ML-r2SCAN+rVV10 gives the (111) facet of cubic LiTcF6 [Fm-3m] a valence band maximum below the vacuum level of 7.80 eV.
ML-r2SCAN+rVV10 gives the Pnnm FeAs2(101)/Fd-3m MgSc2S4(100) interface (remark: this method failed a lab check) an ideal work of separation (W_sep) of 0.98 J/m^2.
ML-r2SCAN meta-GGA gives cubic MgCRhGa [F-43m] a bulk elastic modulus of 155 GPa.
ML-r2SCAN+rVV10 predicts that the Fm-3m La(110)/Pm-3m K3AuO(110) interface (remark: this method failed a lab check) has an ideal work of separation (W_sep) of 1.28 J/m^2.